Fr2RbNiF6 (I4/mmm) by ML-r2SCAN+U shifted to the HSE06 gap -> predicted E_onset − Eg 0.41 eV